Rough figures, taken from calculations and perturbed at random

A germanium atom occupying a gallium lattice site complexed with a nitrogen self-interstitial in wurtzite GaN was studied in approximate HSE06, where its pairing energy (isolated defects minus complex) for neutral defects equals 1.57 eV.

A nitrogen atom occupying an oxygen lattice site complexed with an oxygen vacancy in InGaZnO4 in P2/m, #10 (alloy in an ordered configuration) was studied in approximate HSE06 (remark: the host may rearrange around N_O–v_O(+4); N_O–v_O(+4) may not be converged; the host may rearrange around N_O(+2)), where its pairing energy (isolated defects minus complex) for (N_{O}-V_{O})⁺⁴ from N_{O}⁺² + V_{O}⁺² equals 0.18 eV.